Surrogate-model predictions

CoSi2 [Fm-3m], Cd_Co–V_Co pair, fluorite-type
functional: ML-estimated r2SCAN
rate-limiting migration barrier: 2.7 eV

zircon, ZrSiO4, Al_Zr-Cu_i complex
functional: surrogate HSE06
binding energy (attraction positive) for Al_Zr(-1) + Cu_i(+1) → Al_Zr–Cu_i(0): 1.01 eV

SiC [F-43m], vacancy-mediated Ba diffusion, 3C, on C's site, paired with a vacancy of C, charge +2
functional: ML-estimated r2SCAN
diffusion barrier: 5.74 eV

α-quartz SiO2 [P3221], 1NN complex of interstitial Cu with the As-on-Si substitution
functional: ML-HSE06
energy released by the reaction As_Si(0) + Cu_i(+1) → As_Si–Cu_i(+1): 0.97 eV

rhombohedral LaAlO3 [R-3c], W substituting for La beside a Be atom occupying an Al site
functional: ML-predicted HSE06
fixed-charge binding energy for Be_Al(0) + W_La(+3) → Be_Al–W_La(+3): 0.4 eV

cubic BN, Be substituting for B with W occupying one B site as its nearest neighbour
functional: surrogate HSE06
remark: shallow levels aren't counted
+2/+1 level, VBM-referenced: 2.19 eV

hafnon, HfSiO4, Lu substituting for Si and Ta substituting for Hf on neighbouring sites
functional: ML-estimated HSE06
binding energy (positive if they attract) (Lu_Si(0) + Ta_Hf(+1) → Lu_Si–Ta_Hf(+1)): 0.43 eV

baddeleyite-type HfO2, Lu atom occupying a Hf site paired with an extra, interstitial Na atom
functional: ML-HSE06
binding energy when E_F lies at the host's own trapped hole's level: 0 eV

β-Si3N4 [P63/m], 1NN complex of Si occupying one N site with Li substituting for Si
functional: surrogate HSE06
binding energy of the +2 complex: 8.11 eV

zinc-blende GaP, Li-on-Ga substitution as a nearest neighbour of N occupying one P site
functional: ML-estimated HSE06
binding energy (positive if they attract) (Fermi level at the valence band's top): 0.68 eV

cubic In2O3, vanadium in an interstitial position adjacent to a Mg-for-In substitution
functional: ML-estimated HSE06 hybrid DFT
binding energy of the complex for neutral defects (positive means attraction): 2.91 eV

corundum (Al2O3), O monovacancy as a nearest neighbour of W on the Al sublattice
functional: estimated HSE06
remark: shallow levels aren't counted
transition level above valence band (+2/+1): 3.51 eV

β-Ga2O3, complex of a Li atom occupying a Ga site and an O atom at an interstitial site
functional: estimated HSE06
remark: shallow levels aren't counted
ε(+1/0) referenced to the valence band edge: 1.24 eV

SiGe, ordered as zinc blende (the real alloy is random), nearest-neighbor pair of a Li interstitial and a vacant Si site
functional: ML-HSE06
binding energy with pair and constituents neutral: 1.53 eV

bulk 2H-MoS2, nearest-neighbor pair of rhenium on the molybdenum site and gallium in place of one molybdenum atom
functional: ML-HSE06
binding energy (positive if they attract) (between neutral defects): 1.3 eV

ZrO2 [P42/nmc], Al_Zr-V_Zr pair [-5], tetragonal
functional: ML-r2SCAN
migration barrier: 2.57 eV

wurtzite ZnO, Li_Zn-F_i complex
functional: ML-predicted HSE06
binding energy associated with Li_Zn(-1) + F_i(+1) → Li_Zn–F_i(0): 1.35 eV

2H-WSe2 [P63/mmc], complex of a La atom occupying a W site and Mo on the W site
functional: ML-predicted HSE06
remark: shallow levels aren't counted
+1/0 charge-state transition energy above the VBM: 0.13 eV

wurtzite BeO [P63mc], vacancy of O next to interstitial vanadium (V, which isn't a vacancy)
functional: ML-estimated HSE06
pairing energy (energy released on pairing) for (V_O-vanadium_i) (q = -1) formed from V_O (q = 0) + vanadium_i (q = -1): 3.85 eV

CuAu-I ordered InGaAs2 [P-4m2], Al on In's site next to Zr on In's site, an ordered alloy
functional: ML-estimated HSE06
pair binding energy for a Fermi level at mid-gap: -0.06 eV

crystalline InGaZnO4, with Ga and Zn ordered in rows, substitutional In on the O site adjacent to one Se atom in place of a host O atom
functional: surrogate HSE06
binding energy when E_F lies at the conduction band's bottom: 0.62 eV

cubic diamond (C), Ge occupying one C site with a single Co interstitial as its nearest neighbour
functional: estimated HSE06
complex binding energy for total charge +1: -0.19 eV

CaF2, mobile interstitial Nb in charge state +2, fluorite-type
functional: estimated r2SCAN
migration barrier: 2.16 eV

wurtzite GaN [P63mc], Fe on Ga's site next to interstitial vanadium (V, which isn't a vacancy)
functional: ML-predicted HSE06 hybrid DFT
remark: shallow levels aren't counted
ε(+/0) − Ev: 2.37 eV